Inset: TbCoPO [P4/nmm]; ML-estimated unit-cell parameter a = 3.785 Angstrom.
Inset: DyFe10As2 [I4/mmm]; ML-estimated unit-cell parameter a = 6.48 Angstrom.
Inset: Ni$_{5}$In [R32]; ML-estimated unit-cell parameter a = 4.468 Angstrom.
Inset: Zr0.2Ti0.8As1.59Se0.39 [P4/nmm]; ML-estimated unit-cell parameter a = 6.260 Angstrom.